formula & symmetry & system & theory & remark & (0/−) level relative to the valence band maximum [eV] \\
\hline
OsAs$_2$Se & P2$_1$/c & osmium monovacancy & ML-HSE06 hybrid DFT & further charges may be stable & 0.36 \\
ordered Mg$_{0.5}$Zn$_{0.5}$O & R-3m & substitutional carbon impurity at the oxygen site & ML-r2SCAN with HSE06 band edges & further charges may be stable & 2.86 \\
CaMnF$_6$ & R-3 & manganese-on-fluorine antisite defect & ML-HSE06 hybrid DFT & further charges may be stable & 5.25 \\
CsAgF$_6$ & Pa-3 & fluorine monovacancy & ML-HSE06 hybrid DFT & further charges may be stable & 3.34 \\
AgGaSiS4 & I-4 & Al on Si's site & ML-r2SCAN with HSE06 band edges & further charges may be stable & 0.63 \\
Sr$_2$Si & Pnma & substitutional arsenic impurity at the silicon site & ML-DD-RSH-CAM & further charges may be stable & 1.01 \\
BeCN2 & Cmc21 & interstitial N & ML-r2SCAN+rVV10 with HSE06 band edges & further charges may be stable & 1.79 \\
CaSO$_4$ & I4$_1$/a & substitutional scandium impurity at the calcium site & ML-r2SCAN with HSE06 band edges & further charges may be stable & 6.49 \\
Mg$_2$InPN$_4$ & Pmn2$_1$ & substitutional chromium impurity at the magnesium site & ML-HSE06 hybrid DFT & further charges may be stable & 3.32 \\
Mg2Zn3SeTe4 & I-4m2 & Cu on Mg's site & ML-HSE06 hybrid DFT & further charges may be stable & 0.54 \\
Rb$_2$S$_2$ & P-62m & substitutional arsenic impurity at the sulfur site & ML-r2SCAN+rVV10 with HSE06 band edges & further charges may be stable & 2.08 \\
Fr2RbSb & F-43m & Fr vacancy & ML-r2SCAN+rVV10 with HSE06 band edges & further charges may be stable & 0.22 \\
SrHf$_4$As$_3$P$_3$O$_{24}$ & P1 & oxygen monovacancy & ML-DD-RSH-CAM & further charges may be stable & 7.01 \\
La$_2$Si$_2$O$_7$ & C2/m & substitutional vanadium impurity at the silicon site & ML-r2SCAN with HSE06 band edges & further charges may be stable & 4.33 \\
SrScRhS4 & P21/m & N on S's site & ML-r2SCAN+rVV10 with HSE06 band edges & further charges may be stable & 0.54 \\
KCr$_5$Se$_8$ & C2/m & substitutional phosphorus impurity at the selenium site & ML-r2SCAN+rVV10 with HSE06 band edges & further charges may be stable & 0.25 \\
Ca(BrO$_3$)$_2$ & P-3 & substitutional carbon impurity at the oxygen site & ML-r2SCAN meta-GGA & further charges may be stable & 4.01 \\
CaZrGeO$_5$ & P-1 & substitutional aluminum impurity at the zirconium site & ML-HSE06 hybrid DFT & further charges may be stable & 1.34 \\
Ca4B6O13 & I-43m & B vacancy & ML-r2SCAN with HSE06 band edges & further charges may be stable & 2.03 \\
Cd8Te7Se & F-43m & As on Te's site & ML-HSE06 hybrid DFT & further charges may be stable & 0.19 \\
CaMg3SiN4 & I41/a & Li on Ca's site & ML-r2SCAN with HSE06 band edges & further charges may be stable & 0.66 \\
Ba2Sc2O5 & C2/m & N on Ba's site & ML-DD-RSH-CAM & further charges may be stable & 3.40 \\
Sr(SCN)$_2$ & C2/c & substitutional silicon impurity at the nitrogen site & ML-r2SCAN with HSE06 band edges & further charges may be stable & 2.90 \\
NaLi$_5$MgTe$_4$ & P2$_1$/m & tellurium-on-magnesium antisite defect & ML-r2SCAN+rVV10 with HSE06 band edges & further charges may be stable & 1.75 \\
AgSnO(AsO₄) & C2/c, #15 & Mn_Sn center & ML-r2SCAN with HSE06 band edges & further charges may be stable & 1.32 \\
CuY$_2$AlS$_4$ & I-42m & sulfur monovacancy & ML-DD-RSH-CAM & further charges may be stable & 1.94 \\
ordered Ca$_{0.5}$Sr$_{0.5}$AgTeF & P4mm & substitutional lithium impurity at the strontium site & ML-DD-RSH-CAM & further charges may be stable & 0.05 \\
CsRbMgSn & Amm2 & tin interstitial & ML-HSE06 hybrid DFT & further charges may be stable & 0.60 \\
NaPtAsS$_2$ & P2$_1$ & substitutional nitrogen impurity at the sulfur site & ML-r2SCAN+rVV10 with HSE06 band edges & further charges may be stable & 0.96 \\
ordered CuAlTe$_{1.5}$S$_{0.5}$ & C2 & copper monovacancy & ML-r2SCAN+rVV10 with HSE06 band edges & further charges may be stable & 0.05 \\
CaSnSe$_2$ & I4$_1$/amd & substitutional carbon impurity at the selenium site & ML-r2SCAN+rVV10 with HSE06 band edges & further charges may be stable & 0.03 \\
CsGaTeS & C2/c & cesium interstitial & ML-HSE06 hybrid DFT & further charges may be stable & 2.38 \\